Properties predicted by machine learning for real and hypothetical materials (not simulated directly).

With ML-DFT (r2SCAN), we obtain for orthorhombic Al<sub>3</sub>Ru<sub>3</sub>ZrSc<sub>2</sub> (Imm2, #44) a plasma energy ħω_p of 2.94 eV.